Surrogate-model predictions

ML-predicted HSE06 predicts that aluminum at a carbon site paired with arsenic at a carbon site in 4H-SiC (remark: shallow levels aren't counted) has a +2/+1 charge-state transition energy above the VBM of 0.58 eV.

ML-estimated HSE06 gives W on Hf's site next to a vacancy of O in HfO2 [Pca21] (remark: shallow levels aren't counted) a ε(-4/-6) above the valence band maximum of 5.83 eV.